Machine-learning estimates, not calculations

1. zinc-blende ZnS, interstitial Ti atoms [+2]: estimated HSE06 migration barrier 1.28 eV
2. InP [#216], vanadium diffusing interstitially, zinc-blende, singly positive: ML-predicted r2SCAN migration barrier 1.01 eV
3. Au, vacancy-mediated Se_Au (V_Au partner), fcc: ML-predicted r2SCAN hopping barrier for long-range diffusion 0.51 eV
4. HfZrO4, Al on interstitial sites, q = +1, ordered ferroelectric: ML-predicted r2SCAN activation energy for migration 2.02 eV
5. silicon, In(i), q = 0: surrogate r2SCAN migration energy 1.2 eV
6. In2O3 [Ia-3], Li_In + V_In complex with charge -5, bixbyite: ML-HSE06 activation energy for migration 1.58 eV
7. SnO, interstitially diffusing Mn, q = +3, tetragonal: ML-predicted HSE06 kinetic barrier to long-range diffusion 0.65 eV
8. rock-salt MgO, -3 state of Ag on Mg moving with a neighbouring V_Mg: surrogate r2SCAN migration barrier 1.9 eV